AgAuCs2 (Fm-3m, #225) by ML-r2SCAN -> average LTC at 300 K excluding isotope scattering, from r2SCAN Boltzmann transport calculations 0.4 W m⁻¹ K⁻¹
cubic LiCl(100) on trigonal Ge2Sb2Te5(0001) by ML-r2SCAN+rVV10 with HSE06 band edges -> valence-band edge of the film above that of the substrate -3.2 eV
K3ZnNiHgF9 (Cmc21) by ML-r2SCAN -> predicted electronic band gap 2.1 eV
CrFe2Ir2O9V (Pbcm, #57) by ML-HSE06 -> predicted electronic band gap 1.9 eV
AlFeHf2 (Pmmn, #59), (012) face by ML-r2SCAN -> WF 3.9 eV
Hf2N (R-3m), (0001) surface by ML-PBEsol -> surface formation energy 2.2 J/m²
Al2Bi2KN3Ti8 (P4/mmm, #123), (100) face by ML-r2SCAN -> WF 3.4 eV
cubic TiN(100)/orthorhombic Sr2PdO3(101) by ML-r2SCAN+rVV10 (remark: this method failed a lab check) -> interface separation energy 1.0 J/m²
O4VY (P2_1/c, #14), sulfur-on-oxygen substitution (S_{O}) by an ML model of the study of a defect (r2SCAN, against HSE06's band edges) (remark: further charges may be stable) -> ΔH_f of the defect at E_F = E_VBM + E_g/2 in its most favorable growth limit 1.9 eV
Ca3O8Sc4 (C2/m, #12), Ca/Sc site exchange, charge: 0 by ML-r2SCAN -> site-exchange energy for two neighboring atoms 0.0 eV
WFe4Be2Si (Pmm2) by ML-r2SCAN -> free-carrier plasma frequency 2.6 eV
Cmcm TiSi2(010) on R3c BiAlO3(11-20) by ML-r2SCAN+rVV10 with HSE06 band edges (remark: this method failed a lab check) -> electron Schottky barrier 0.8 eV
Pm-3m SrTl(100) on P213 RuGe(100) by ML-r2SCAN+rVV10 with HSE06 band edges (remark: this method failed a lab check) -> electron Schottky barrier 0.3 eV
Bi2Ca2O5 (P2_1/m, #11), (001) face, from the bulk band edges by ML-r2SCAN -> ionization energy 5.0 eV
Al3CuSi3Y2 (P4/mmm, #123) by ML-r2SCAN -> electrical resistivity at 300 K 21 uOhm cm
Ga3ZnZr2 (Cm, #8), neutral vacant zinc site (Va_{Zn}), Zn-rich conditions by ML-r2SCAN -> energy of formation 1.3 eV
K2La2Po4Ru3Se6 (Cmc2_1, #36) by ML-r2SCAN and r2SCAN+rVV10 -> total (electronic + ionic) dielectric constant 22
H-terminated diamond(100) covered by BaSi by ML-r2SCAN with HSE06 band edges (remark: this method failed a lab check) -> electron Schottky barrier 2.9 eV
rhombohedral CaCN2(11-20) on orthorhombic Zn2SnO4(001) [spinel (100)] by ML-r2SCAN+rVV10 with HSE06 band edges -> valence-band edge of the film above that of the substrate 1.0 eV
Mg3Se2Te (Cmc2_1, #36), (100) face by ML-r2SCAN -> surface formation energy 0.4 J/m²
amorphous Hf55Al25Zr20 oxide by ML-r2SCAN (remark: a learned potential made the glass) -> zero-frequency dielectric constant 18
1L-GaSe supported on Ag(111) by ML-r2SCAN+rVV10 with HSE06 band edges (remark: this method failed a lab check) -> electron Schottky barrier 0.6 eV
C10H11BrN4 (P-1, #2) by ML-r2SCAN+rVV10 -> effective mass of a hole (m*_h) 8 m_0
Mg0.28In0.22Se0.5 glass by ML-r2SCAN+rVV10 (remark: a learned potential made the glass) -> E_form -0.9 eV per atom
Pb2NbO2(SO3)2Cl (P21), N on O's site, in the growth that favours it most by ML-r2SCAN with HSE06 band edges (remark: further charges may be stable) -> defect formation energy with E_F halfway between the VBM and CBM 3.0 eV
Au3CoPd12 (P4/mmm, #123), (111) face by ML-RPBE -> ΔE_OH* (RPBE) 0.5 eV
amorphous Ge26Si10Se64 by ML-r2SCAN+D3 (remark: a learned potential made the glass) -> E_form -0.2 eV per atom
BaCu2SnSe4 (P3121), Cu on Sn's site, in the growth that favours it most by ML-r2SCAN with HSE06 band edges (remark: further charges may be stable) -> defect formation energy with E_F halfway between the VBM and CBM 0.8 eV
tetragonal inverse spinel Mg2O4Sn, hydrogen at an interstitial site (H_{i}) by ML-r2SCAN with HSE06 band edges (remark: further charges may be stable) -> charge-state transition level (0/+1) referenced to the VBM 4.3 eV
junction between β-Al0.25In0.25Ga1.5O3 and β-AlxIn1−xGaO3 (x = 0.5), coherently strained to (−201)-oriented β-Al1.25Ga0.75O3 by an ML model of a dielectric-dependent hybrid with spin–orbit coupling (remark: this method failed a lab check) -> valence-band edge of the first layer above that of the second layer -0.3 eV
c-BN(110) on orthorhombic CsPbBr3(010) by ML-r2SCAN+rVV10 with HSE06 band edges -> valence-band edge of the film above that of the substrate -2.0 eV
HfNi4O8Sn (R3m, #160) by ML-HSE06 -> modulus of rigidity 66 GPa